These calculated values have been blurred a little, so none is exact

approximate HSE06 run on monoclinic HfO2, Ta–N complex (Ta_Hf–N_i) (remark: Ta_Hf–N_i(-2) can rearrange into a lower defect; Ta_Hf–N_i can rearrange into a lower defect; N_i(-3) can rearrange into a lower defect; the host may rearrange around N_i(-3); N_i can rearrange into a lower defect) finished: binding energy Eb for Ta_Hf^+1 + N_i^-3 → (Ta_Hf–N_i)^-2 (positive = bound) = 0.85 eV
approximate HSE06 run on monoclinic ZrO2 (#14), Ge–vacancy complex (Ge_Zr–Vac_O) finished: binding energy Eb for Ge_Zr^-2 + Vac_O^+2 → (Ge_Zr–Vac_O)^0 (positive = bound) = 2.17 eV
approximate HSE06 run on wurtzite GaN (P63mc), Ca on Ga's site next to a vacancy of Ga (remark: Ca_Ga–v_Ga can rearrange into a lower defect) finished: binding energy Eb for Ca_Ga^-1 + Vac_Ga^-2 → (Ca_Ga–Vac_Ga)^-3 (positive = bound) = -0.61 eV
approximate HSE06 run on rutile SnO2 (#136), N–Ta complex (N_O–Ta_Sn) finished: binding energy Eb for N_O^-1 + Ta_Sn^+1 → (N_O–Ta_Sn)^0 (positive = bound) = 1.14 eV